| Crystal | Symmetry | Theory | Predicted band gap [eV] |
|---|---|---|---|
| LiBe5AuSe4 | P1 | ML-HSE06 | 1.7 |
| MgAlTiO₅ | Pbam | ML-HSE06 | 2.8 |
| Sr₃ScCdCu₃Te₇S | I4/mmm | ML-HSE06 | 0.0 |
| Bi₂SrGeO₆ | P3 | ML-G0W0 with spin-orbit coupling | 4.6 |
| MnZrO₃ | R-3 | ML-HSE06 | 4.6 |
| Ca₂(HF)₂(HF₂)₂(AsF₆)F | P2₁/c | ML-HSE06 | 8.2 |
| Nb2VS4Se2 | P3m1 | ML-HSE06 | 0.0 |
| CsHfBr₁₄ | C222 | ML-HSE06 | 0.3 |